Surrogate-model predictions

{"formula": "4H-SiC", "case": "diffusion of interstitial N, doubly positive", "xc": "surrogate HSE06 hybrid DFT", "migration barrier [eV]": 2.27}